## HgB2Sb4Te2O16(10-1) surface (space group #7)
ML-r2SCAN results
surface energy: 0.4 J m-2

## SrBi3(211) surface (space group #221)
ML-r²SCAN+rVV10 results
surface energy: 0.5 J m-2

## Ti2AuRh(100) surface (space group #216)
ML-r2SCAN results
surface energy: 1.8 J m-2

## La2HfNi2Ge6Rh(112) surface (space group #139)
ML-r2SCAN results
surface energy: 1.2 J m-2

## Cd2Ge2AsN3(40-1) surface (space group #5)
ML-r2SCAN results
surface energy: 1.2 J m-2

## ordered CuGa1.5Al1.5Te0.5S4.5(1-11) surface (space group #1)
ML-r²SCAN+rVV10 results
surface energy: 0.7 J m-2

## La3SnBa(211) surface (space group #221)
ML-r2SCAN results
surface energy: 0.6 J m-2

## CaBeB (space group P63/mmc), (0001) surface
ML-r2SCAN results
surface energy: 0.8 J m-2